Values estimated by a neural network for known or invented materials.

ML-r2SCAN with HSE06 band edges run on BaCrSeF in P4/nmm, Cr vacancy, in the growth that favours it most (remark: further charges may be stable) finished: energy of formation for net charge 0 with the electron chemical potential at the VBM = 0.94 eV